## cubic ZnSe(110)/tetragonal CuBSe2(110) stack
ML-r2SCAN+rVV10 with HSE06 band edges results
valence-band offset (ZnSe minus CuBSe2): -0.69 eV

## cubic BAs(110)/cubic InAs(110) stack
ML-r2SCAN+rVV10 with HSE06 band edges results
valence-band offset (BAs minus InAs): 0.35 eV

## tetragonal Rb2HgO2(001)/cubic PrN(100) stack
ML-r2SCAN+rVV10 with HSE06 band edges results
remark: 4f levels left out
valence-band offset (Rb2HgO2 minus PrN): -2.23 eV

## cubic GeTe(100)/cubic C(110) stack
ML-r2SCAN+rVV10 with HSE06 band edges results
valence-band offset (GeTe minus C): 1.33 eV

## cubic K2PdCl6(111)/hexagonal K3P(0001) stack
ML-r2SCAN+rVV10 with HSE06 band edges results
valence-band offset (K2PdCl6 minus K3P): -1.53 eV

## orthorhombic LiC(011)/cubic InP(110) stack
ML-r2SCAN+rVV10 with HSE06 band edges results
valence-band offset (LiC minus InP): -2.47 eV

## rhombohedral Al2O3(0001)/orthorhombic PbO(100) stack
ML-r2SCAN+rVV10 with HSE06 band edges results
valence-band offset (Al2O3 minus PbO): -1.08 eV

## tetragonal InGaSb2(001) [zincblende (100)]/trigonal Mg3Nb6O11(10-10) stack
ML-r2SCAN+rVV10 with HSE06 band edges results
valence-band offset (InGaSb2 minus Mg3Nb6O11): 0.58 eV

## perovskite GdScO3(001)/cubic SrTiO3(100) stack
ML-r2SCAN+rVV10 with HSE06 band edges results
remark: 4f levels left out
valence-band offset (GdScO3 minus SrTiO3): 0.09 eV

## Pmc21 ScAlN2(110) [wurtzite (10-10)] on I-42d CuGaSe2(110)
ML-r2SCAN+rVV10 with HSE06 band edges results
valence-band offset (ScAlN2 minus CuGaSe2): -1.42 eV

## F-43m ThNiSn(110) on Pnma ScAlO3(001)
ML-r2SCAN+rVV10 with HSE06 band edges results
valence-band offset (ThNiSn minus ScAlO3): 3.95 eV

## P2/c ScNbO4(110) on Fd-3m Lu2Sn2O7(110)
ML-r2SCAN+rVV10 with HSE06 band edges results
valence-band offset (ScNbO4 minus Lu2Sn2O7): -0.15 eV

## rhombohedral Ca2AsI(10-14)/rock-salt LuN(100) stack
ML-r2SCAN+rVV10 with HSE06 band edges results
valence-band offset (Ca2AsI minus LuN): 0.01 eV

## C2/c MgGeO3(010) on Fm-3m Rb2SnCl6(100)
ML-r2SCAN+rVV10 with HSE06 band edges results
valence-band offset (MgGeO3 minus Rb2SnCl6): -0.21 eV

## R3c ZnSnO3(11-20) on R-3m CuAlO2(01-12)
ML-r2SCAN+rVV10 with HSE06 band edges results
valence-band offset (ZnSnO3 minus CuAlO2): -2.07 eV

## trigonal Tm2O2S(0001)/6H SiC(0001)A stack, coincidence cell 2
ML-r2SCAN+rVV10 with HSE06 band edges results
remark: 4f levels left out
valence-band offset (Tm2O2S minus SiC): -1.32 eV

## cubic Cs2TeCl6(100)/orthorhombic CaZrO3(010) stack
ML-r2SCAN+rVV10 with HSE06 band edges results
valence-band offset (Cs2TeCl6 minus CaZrO3): -0.08 eV

## P4/nmm LaCuOSe(102) on Pnma SrHfO3(010)
ML-r2SCAN+rVV10 with HSE06 band edges results
valence-band offset (LaCuOSe minus SrHfO3): 2.74 eV

## hexagonal InN(0001)A/rhombohedral CrCl3(0001) stack
ML-r2SCAN+rVV10 with HSE06 band edges results
valence-band offset (InN minus CrCl3): 1.71 eV

## orthorhombic Li2PdO2(001)/fluorite CaF2(110) stack
ML-r2SCAN+rVV10 with HSE06 band edges results
valence-band offset (Li2PdO2 minus CaF2): 4.29 eV

## P-3m1 MgCl2(0001) on Fm-3m NaCl(100)
ML-r2SCAN+rVV10 with HSE06 band edges results
valence-band offset (MgCl2 minus NaCl): -1.39 eV

## hexagonal MoSe2(0001)/orthorhombic Mg2SiO4(010) stack
ML-r2SCAN+rVV10 with HSE06 band edges results
valence-band offset (MoSe2 minus Mg2SiO4): 2.19 eV

## cubic SrF2(110)/tetragonal MgSiAs2(101) stack
ML-r2SCAN+rVV10 with HSE06 band edges results
valence-band offset (SrF2 minus MgSiAs2): -5.34 eV

## rock-salt TbN(100)/orthorhombic Sr3Sn2O7(100) stack
ML-r2SCAN+rVV10 with HSE06 band edges results
remark: 4f levels left out
valence-band offset (TbN minus Sr3Sn2O7): 2.90 eV

## rock-salt LiI(100)/rhombohedral AlF3(01-12) stack
ML-r2SCAN+rVV10 with HSE06 band edges results
valence-band offset (LiI minus AlF3): 6.09 eV

## CsCl-type TlCl(110)/rhombohedral InSe(0001) stack
ML-r2SCAN+rVV10 with HSE06 band edges results
valence-band offset (TlCl minus InSe): -0.24 eV

## cubic MgS(100)/trigonal HfSe2(0001) stack
ML-r2SCAN+rVV10 with HSE06 band edges results
valence-band offset (MgS minus HfSe2): -0.07 eV

## monoclinic HfSe3(101)/trigonal BaSb2O6(10-12) stack
ML-r2SCAN+rVV10 with HSE06 band edges results
valence-band offset (HfSe3 minus BaSb2O6): 3.56 eV

## trigonal BaMg2Bi2(10-11)/rhombohedral Ga2O3(01-12) stack
ML-r2SCAN+rVV10 with HSE06 band edges results
valence-band offset (BaMg2Bi2 minus Ga2O3): 4.30 eV

## loellingite FeAs2(101)/post-perovskite CaPtO3(110) stack
ML-r2SCAN+rVV10 with HSE06 band edges results
valence-band offset (FeAs2 minus CaPtO3): 0.40 eV

## chalcopyrite AgGaTe2(101)/orthorhombic Si2CN4(100) stack
ML-r2SCAN+rVV10 with HSE06 band edges results
valence-band offset (AgGaTe2 minus Si2CN4): 1.86 eV

## rhombohedral NaTmS2(10-14)/cubic PbSe(100) stack
ML-r2SCAN+rVV10 with HSE06 band edges results
remark: 4f levels left out
valence-band offset (NaTmS2 minus PbSe): -1.52 eV